# A fitted model's guesses for possibly hypothetical materials (not calculations)

According to ML-r2SCAN meta-GGA, YAl4N5 (Cmc21, No. 36) has a mean atomic volume of 12 A^3/atom.

At the ML-r2SCAN+rVV10 level, indium(I) sulfide (P-3m1, No. 164) shows a mean atomic volume of 25 A^3/atom.